ML estimates for possibly hypothetical materials

[ML-r2SCAN+rVV10 with HSE06 band edges] sodium oxide (111)/silicon carbide (110) [F-43m]: barrier height for holes going from Na2O to SiC = 0.21 eV
[ML-r2SCAN+rVV10 with HSE06 band edges] Fm-3m RbCl(100) on Fm-3m Na2Se(111): barrier height for holes going from RbCl to Na2Se = -2.65 eV
[ML-r2SCAN+rVV10 with HSE06 band edges] I4/mmm Ba2ZnN2(101) on F-43m GaAs(110): barrier height for holes going from Ba2ZnN2 to GaAs = 0.78 eV
[ML-r2SCAN+rVV10 with HSE06 band edges] cadmium telluride (110)/Ca3BiN(110): barrier height for holes going from CdTe to Ca3BiN = -1.54 eV
[ML-r2SCAN+rVV10 with HSE06 band edges] tantalum borate (110)/rubidium iodide (100): barrier height for holes going from TaBO4 to RbI = -2.81 eV
[ML-r2SCAN+rVV10 with HSE06 band edges] Pnma YCuS2(100) on Pnma Sb2Se3(100): barrier height for holes going from YCuS2 to Sb2Se3 = -0.14 eV
[ML-r2SCAN+rVV10 with HSE06 band edges] red lead (110)/barium hexafluorogermanate (01-12): barrier height for holes going from Pb3O4 to BaGeF6 = 4.79 eV
[ML-r2SCAN+rVV10 with HSE06 band edges] indium(I) iodide (010)/lutetium oxide (100): barrier height for holes going from InI to Lu2O3 = 3.07 eV